These calculated values have been blurred a little, so none is exact

Task: estimate the approximate HSE06 result for Au on the Si site next to a Sn atom occupying a Si site in silicon.
Answer: binding energy in the neutral charge state 0.58 eV